the AlN(101̄0)–Mo₃P interface was studied in ML-r2SCAN with HSE06 band edges (remark: this method failed a lab check), where its Φ_Bn equals 2.49 eV.